Formula  Space group  System  Functional  Ionisation energy [eV]
bixbyite-type Zr<sub>2</sub>ON<sub>2</sub> (111) surface  Ibca  from the bulk band edges  ML-DFT-r2SCAN  5.42
yttrium orthoaluminate (YAlO<sub>3</sub>)  R-3  (10-14) slab, from the bulk band edges  ML-DFT-r2SCAN  6.70